Output of a DFT surrogate for real and hypothetical materials.

[ML-r2SCAN meta-GGA] AlIrAs (space group P-62m, hexagonal): ω_p = 4.20 eV
[ML-r2SCAN meta-GGA] Nd3Ti4Sn4 (space group Immm, orthorhombic): ω_p = 1.54 eV
[ML-r2SCAN+rVV10] Cr2CuAs2 (space group P21/m): ω_p = 2.05 eV
[ML-r2SCAN meta-GGA] Ba5Y6 (space group Immm): ω_p = 1.40 eV
[ML-r2SCAN meta-GGA] Mg3NiAg2 (space group Cmmm, orthorhombic): ω_p = 6.89 eV
[ML-r2SCAN meta-GGA] SrCu6Sb4 (space group P-6, hexagonal): ω_p = 3.88 eV
[ML-r2SCAN meta-GGA] Mg7Nb2Zn4Ga2 (space group Pmmm, orthorhombic): ω_p = 3.73 eV
[ML-r2SCAN, from the Fermi surface] Hf3S4 (space group Cmmm, orthorhombic): average plasma frequency = 5.47 eV
[ML-r2SCAN meta-GGA] MgMnAu4 (space group P4/mmm, tetragonal): ω_p = 6.03 eV
[ML-r2SCAN meta-GGA] TaV5Ir2 (space group P-4m2, tetragonal): ω_p = 3.91 eV
[ML-r2SCAN meta-GGA] Fe3Al3Si2 (space group P6/mmm, hexagonal): ω_p = 1.92 eV
[ML-r2SCAN+rVV10] Ca2LaInN (space group P4/mmm, tetragonal): ω_p = 2.86 eV